Machine-learning estimates, not calculations

At the ML-HSE06 level, a copper-on-gallium substitution neighboring interstitial iron (Cu$_\text{Ga}$–Fe$_\text{i}$) in β-gallium(III) oxide (remark: shallow levels aren't counted) shows an acceptor level (0/1−) below E$_c$ of 1.01 eV.